Machine-learning estimates, not calculations

{"formula": "4H-silicon carbide", "sg": "P6_3mc", "case": "defect pair of Si-site F and Si-site Al (F_Si–Al_Si)", "xc": "ML-predicted HSE06", "pairing energy (> 0 is attractive) for Fermi level at the conduction band minimum [eV]": 0.13}
{"formula": "hafnium orthosilicate", "sg": "I4_1/amd", "case": "defect pair of Hf-site P and Hf-site Mg (P_Hf–Mg_Hf)", "xc": "ML-predicted HSE06", "pairing energy (> 0 is attractive) for Mg_Hf^-2 + P_Hf^-3 -> (Mg_Hf–P_Hf)^-5 [eV]": -1.57}
{"formula": "B3 aluminum arsenide", "case": "defect pair of Al-site In and As-site F (In_Al–F_As)", "xc": "ML-predicted HSE06", "pairing energy (> 0 is attractive) for F_As^+1 + In_Al^0 -> (F_As–In_Al)^+1 [eV]": 0.56}
{"formula": "diamond (carbon)", "case": "Ti-vacancy complex (V_C–Ti_C)", "xc": "estimated HSE06", "pairing energy (> 0 is attractive) for Fermi level at the conduction band minimum [eV]": 8.79}